Surrogate-model predictions

When Li(110) in contact with rock salt-type KCl(110) is calculated with ML-predicted r2SCAN+rVV10 (remark: this method failed a lab check: a work of adhesion's change between two substrates), the work of separation is 0.4 J/m².